Formula	Symmetry	Theory	Incompressibility [GPa]
B1 TmSb	-	ML-r2SCAN+rVV10	69
IrZn$_{2}$BiO$_{8}$	Cmmm, #65	ML-PBEsol	151
Bi$_{25}$Sn$_{6}$Mn$_{4}$Sr$_{8}$Ba$_{12}$	I4/mmm, #139	ML-r2SCAN+rVV10	35
AlLa$_{3}$N$_{2}$	P6$_{3}$/mmc, #194	ML-r²SCAN	76
Mn5Ni5IrRh4	P-4m2	ML-r²SCAN	189
RuMn$_{3}$Sc$_{2}$	R-3m, #166	ML-r²SCAN	92
Ti2BeZnSb2	Cm	ML-r²SCAN	95
AuTh$_{4}$As$_{3}$	Pm-3m, #221	ML-r2SCAN+rVV10	108
CdAl$_{4}$Hf$_{5}$N$_{7}$	Immm, #71	ML-r2SCAN+rVV10	197
CaP$_{3}$NOF$_{18}$	P1, #1	ML-r2SCAN+rVV10	16
GdSb2O4Br	Fmm2	ML-r²SCAN	58
NbGaO$_{4}$	I4$_{1}$md, #109	ML-PBEsol	211
C$_{10}$H$_{2}$N$_{4}$O$_{8}$Mg$_{3}$	C2/c, #15	ML-r2SCAN+rVV10	61
IrLaGe	Pnma, #62	ML-r²SCAN	116
Si$_{4}$Te$_{4}$SeS$_{3}$	P3m1, #156	ML-LDA	31
Sn$_{2}$Ga$_{8}$O$_{15}$	C2/c, #15	ML-PBEsol	127
Ga$_{2}$Zn$_{3}$Mg$_{3}$Y$_{4}$Sm$_{4}$	P4/mmm, #123	ML-r²SCAN	54
RhRu$_{5}$V$_{6}$	C2/m, #12	ML-r²SCAN	262
PtNbTi$_{2}$	Ama2, #40	ML-r²SCAN	185
NiGeMoAu$_{8}$	P4/mmm, #123	ML-r²SCAN	150
Nb$_{3}$B$_{2}$S	P6$_{3}$/mmc, #194	ML-r2SCAN+rVV10	224
MnSi$_{4}$S$_{4}$	P1, #1	ML-r²SCAN	47
Re$_{2}$TaN$_{3}$	P-6m2, #187	ML-r²SCAN	367
Pt$_{3}$Pd$_{4}$Ni$_{2}$Hf$_{2}$Y$_{5}$	I-4m2, #119	ML-r²SCAN	119